Formula  Space group  System  Method  Remark  Result
Sr10BeB14O32  P2, #3  at 300 K  ML-r2SCAN+rVV10  -  isotopically pure lattice thermal conductivity 2.2 W/(m K)
a-Zr23.7Hf11.2O56N9.1  -  -  ML-r2SCAN+rVV10  a learned potential made the glass  Young's modulus 148 GPa
interface of LaIn0.5Al0.5O3 with KTaO3, pseudomorphic on NaTaO3(001)  -  -  an ML model of a dielectric-dependent hybrid + spin-orbit coupling  this method failed a lab check  hole barrier from the first layer into the second 0.2 eV
LiSi2N3  Cmc21, #36  (010) surface  ML-r2SCAN+rVV10  -  surface energy 2.3 J/m²
a-SiO2/(Nb,C)Ox/a-HfO2 (Nb:C = 75:25 in the interlayer)  -  -  ML-r²SCAN  a learned potential made the glass; this method failed a lab check; the HfO2 is largely crystalline  threshold shift -0.29 V
TaAl3 on Si(110), with segregated Sc  -  -  ML-r2SCAN with HSE06 band edges  this method failed a lab check  electron barrier 0.3 eV
AcTaS4  Pbca  -  ML-r²SCAN  -  formation energy -1.7 eV per atom
HgC3NH4Cl2  P-1, #2  -  ML-r2SCAN+rVV10  -  hole mass 2.5 m_e